Rough figures, taken from calculations and perturbed at random

The N_O–F_O center in zircon (ZrSiO₄) was studied in approximate hybrid DFT (HSE06) (remark: the host may rearrange around F_O–N_O(-2)), where its transition level (0/-2) above E_v equals 5.51 eV.
The Sc_Hf–Sc_Hf center in monoclinic hafnium oxide (P2₁/c, #14) was studied in approximate hybrid DFT (HSE06) (remark: the host may rearrange around Sc_Hf–Sc_Hf(+2); the host may rearrange around Sc_Hf–Sc_Hf(+1)), where its double donor level (+2/+1) above E_v equals 0.08 eV.
Within approximate hybrid DFT (HSE06), Y on Al's site in alpha-Al2O3 (R-3c) (remark: at or just beyond a band edge in HSE06) is found to have an acceptor ionization energy (0/-1) of 8.41 eV.
Within approximate hybrid DFT (HSE06), the V_N–V_B center in h-boron nitride (remark: the host may rearrange around v_B–v_N(+1)) is found to have a donor level (+1/0) above E_v of 0.63 eV.
P on Si's site in β-Si3N4 (P63/m) was studied in approximate hybrid DFT (HSE06), where its transition level (+1/-1) above E_v equals 4.21 eV.
Within approximate hybrid DFT (HSE06), the Zr_Ga–Li_Ga center in monoclinic gallium oxide is found to have an acceptor ionization energy (0/-1) of 0.89 eV.
Hf on Al's site next to N on O's site in rhombohedral LaAlO3 (R-3c) was studied in approximate hybrid DFT (HSE06) (remark: Hf_Al–N_O(+4) has rearranged away from the named sites; Hf_Al–N_O(+4) may not be converged), where its transition level (+4/+2) above E_v equals 0.73 eV.
Within approximate hybrid DFT (HSE06), the Ga_Al–B_Al center in aluminum nitride is found to have a donor level (+1/0) above E_v of 0.79 eV.
Ge on Y's site next to N on O's site in cubic Y2O3 (Ia-3) was studied in approximate hybrid DFT (HSE06), where its transition level (+4/+3) above E_v equals 1.19 eV.
The V_Ge–B_Ge center in zinc blende SiGe (F-43m, #216) (modeled as an ordered alloy) was studied in approximate hybrid DFT (HSE06) (remark: B_Ge–v_Ge(-1) can rearrange into a lower defect; B_Ge–v_Ge(-2) can rearrange into a lower defect), where its double acceptor level (-1/-2) above E_v equals 0.61 eV.
Within approximate hybrid DFT (HSE06), the Cᵢ–B_Si center in silicon is found to have a donor level (+1/0) above E_v of 0.07 eV.
Li on Zn's site next to a vacancy of In in InGaZnO4 (P2/m) (an ordered alloy) was studied in approximate hybrid DFT (HSE06) (remark: the host may rearrange around Li_Zn–v_In(-1); Li_Zn–v_In can rearrange into a lower defect), where its transition level (-1/-3) above E_v equals 1.94 eV.
Within approximate hybrid DFT (HSE06), Li on Ga's site next to Mn on Ga's site in wurtzite GaN (P63mc) is found to have a double acceptor level (-1/-2) above E_v of 1.74 eV.
The Hᵢ–Mg_Ti center in anatase titanium dioxide (I4₁/amd, #141) was studied in approximate hybrid DFT (HSE06) (remark: the host may rearrange around Mg_Ti–H_i(+1)), where its transition level (+1/-1) above E_v equals 1.01 eV.
Within approximate hybrid DFT (HSE06), the Si_In–Mo_In center in bixbyite indium oxide (Ia-3, #206) is found to have a triple donor level (+3/+2) above E_v of 1.99 eV.
Within approximate hybrid DFT (HSE06), Al on Si's site in 4H-SiC (P63mc) is found to have an acceptor ionization energy (0/-1) of 0.16 eV.
The C_O–C_O center in monoclinic HZO (Pc, #7) (modeled as an ordered alloy) was studied in approximate hybrid DFT (HSE06) (remark: a level of C_O–C_O may be missing), where its transition level (+4/+2) above E_v equals 2.15 eV.
Ga on Cd's site next to interstitial H in zinc-blende CdTe (F-43m) was studied in approximate hybrid DFT (HSE06), where its transition level (+2/0) above E_v equals 0.79 eV.
Within approximate hybrid DFT (HSE06), N on O's site next to N on O's site in alpha-quartz GeO2 (P3121) is found to have a transition level (0/-2) above E_v of 4.42 eV.
Within approximate hybrid DFT (HSE06), the Fᵢ–Nb_Zr center in monoclinic zirconia (P2₁/c, #14) (remark: Nb_Zr–F_i(+2) can rearrange into a lower defect; Nb_Zr–F_i(+2) is lower with its parts further apart; Nb_Zr–F_i can rearrange into a lower defect; the host may rearrange around Nb_Zr–F_i(+2)) is found to have a double donor level (+2/+1) above E_v of 0.34 eV.
The Na_Ca–La_Ca center in fluorite calcium fluoride was studied in approximate hybrid DFT (HSE06), where its acceptor ionization energy (0/-1) equals 8.94 eV.
The V_W–V_W center in 2H-tungsten disulfide (P6₃/mmc, #194) was studied in approximate hybrid DFT (HSE06) (remark: v_W–v_W(-2) may not be converged; the host may rearrange around v_W–v_W(-1)), where its double acceptor level (-1/-2) above E_v equals 0.79 eV.
Within approximate hybrid DFT (HSE06), the N_O–Al_La center in hexagonal lanthanum oxide (remark: Al_La–N_O(+5) may not be converged) is found to have a transition level (+5/+4) above E_v of 1.72 eV.
The S_O–Ga_Si center in α-quartz silica (P3₂21, #154) was studied in approximate hybrid DFT (HSE06), where its donor level (+1/0) above E_v equals 2.85 eV.